Estimates for ideal, clean interfaces

crystal & method & interface separation energy [J m⁻²] \\
\hline
ZrW2(111)/LuS(100) stack & ML-r2SCAN+rVV10 & 2.5 \\